Rough figures, taken from calculations and perturbed at random.

We report the approximate r²SCAN+rVV10 with HSE06 band edges Ec(SrY2O4) - Ec(HfO2) for SrY2O4(001)/tetragonal HfO2(100) as 0.09 eV.
Estimated Ec(SnO2) - Ec(SiC2N4) for SnO2(110)/SiC2N4(110) (approximate r²SCAN+rVV10 with HSE06 band edges): -2.3 eV.
System: GaP(110)/Sr3P2O8(0001); functional: approximate r²SCAN+rVV10 with HSE06 band edges; Ec(GaP) - Ec(Sr3P2O8): about -4.9 eV.
In the case of SnTe(100)/HfSiO4(110), the Ec(SnTe) - Ec(HfSiO4) from approximate r²SCAN+rVV10 with HSE06 band edges is about -1.57 eV.
The Ec(K2SO4) - Ec(Sb2Te3) for Pnma K2SO4(100) on R-3m Sb2Te3(0001), according to approximate r²SCAN+rVV10 with HSE06 band edges, is 5.8 eV.
In the approximate r²SCAN+rVV10 with HSE06 band edges description of Fd-3m ZnGa2O4(100) on P4/nmm BaHfN2(001), the Ec(ZnGa2O4) - Ec(BaHfN2) is -0.99 eV.
For cubic SrZrO3(110)/TaRuSb(110), the Ec(SrZrO3) - Ec(TaRuSb) expected from approximate r²SCAN+rVV10 with HSE06 band edges is about -0.25 eV.
Method: approximate r²SCAN+rVV10 with HSE06 band edges; property: Ec(La2Si2O7) - Ec(BaTiO3); structure: La2Si2O7(011)/rhombohedral BaTiO3(11-20); value: 2.54 eV.
